According to ML-r²SCAN+rVV10, trigonal Ta2C(0001)/hexagonal LiNbO2(0001) (remark: this method failed a lab check) has a work of separation W_sep of 0.92 J m⁻². According to ML-r²SCAN+rVV10, amorphous C81H19 at 2.897 g/cm³ (remark: a learned potential made the glass) has a modulus of elasticity of 611 GPa. According to ML-HSE06 + spin-orbit coupling, the junction between Ga0.1875In0.8125P and In0.1875Al0.8125As0.75Sb0.25 grown on InP(110) (remark: this method failed a lab check) has a conduction band offset E_c(second layer) − E_c(first layer) of 0.66 eV. According to ML-r²SCAN+rVV10, Bi3Ga6Ge3Sc12Te10 [R3m] has a predicted bandgap of 0.00 eV.